Estimates for ideal, clean interfaces

Calculations on the Ir (111)/TiAl-terminated antiperovskite-structured Ti3AlN (001) interface with ML-estimated r2SCAN+rVV10 (remark: this method has passed no lab check, and failed one on pairs that react) yield a work of separation of 5.02 J/m².
Calculations on Im-3m Ta (100) on a Pmmn CrSBr (001) substrate with ML-estimated r2SCAN+rVV10 (remark: this method failed a lab check: work of separation) yield a work of separation of 0.85 J/m².
With ML-estimated r2SCAN+rVV10, we obtain for P4/mmm MnPd(101) on F-43m GaAs(100) (remark: this method failed a lab check: work of separation) a work of separation of 2.17 J/m².
Calculations on Cmc21 HfGeTe4(010) on Pnma La2TiO5(100) with ML-estimated r2SCAN+rVV10 yield a work of separation of 0.52 J/m².
Calculations on the La (111)/Mo-terminated A15-structured Mo3Si (001) interface with ML-estimated r2SCAN+rVV10 (remark: this method has passed no lab check, and failed one on pairs that react) yield a work of separation of 2.96 J/m².
With ML-estimated r2SCAN+rVV10, we obtain for I-42d CuAlSe2(110) on Fm-3m Na2O(110) a work of separation of 1.66 J/m².
Calculations on Fm-3m Co(110) on I41/amd TbPO4(100) with ML-estimated r2SCAN+rVV10 (remark: this method failed a lab check: work of separation) yield a work of separation of 1.06 J/m².
With ML-estimated r2SCAN+rVV10, we obtain for Im-3m K(110) on P2/c ScTaO4(110) (remark: this method failed a lab check: work of separation) a work of separation of 0.69 J/m².
Calculations on P21/m ZrTe3 (001) on a P4/mmm TaRu (111) substrate with ML-estimated r2SCAN+rVV10 yield a work of separation of 2.12 J/m².
Calculations on Fm-3m K2Pt (110) on a F-43m AlP (110) substrate with ML-estimated r2SCAN+rVV10 yield a work of separation of 1.08 J/m².
Calculations on R-3m PtTe(0001) on Pnnm InS(101) with ML-estimated r2SCAN+rVV10 (remark: this method failed a lab check: work of separation) yield a work of separation of 0.44 J/m².
With ML-estimated r2SCAN+rVV10, we obtain for F-43m ScNiBi (110) on a Fmmm Rb2P3 (111) substrate a work of separation of 1.14 J/m².
With ML-estimated r2SCAN+rVV10, we obtain for R3m MoS2 (0001) on a 4H SiC (0001)B substrate a work of separation of 0.74 J/m².
With ML-estimated r2SCAN+rVV10, we obtain for P63/mmc Ti2AlC (0001) on a Pm-3m Ti3InN (111) substrate a work of separation of 4.92 J/m².
Calculations on the Zn (0001)/anti-CdI2-structured Nb2C (01−12) interface with ML-estimated r2SCAN+rVV10 (remark: this method has passed no lab check, and failed one on pairs that react) yield a work of separation of 2.85 J/m².
Calculations on P6/mmm LaGa2 (10-11) on a Fm-3m Au (110) substrate with ML-estimated r2SCAN+rVV10 yield a work of separation of 2.62 J/m².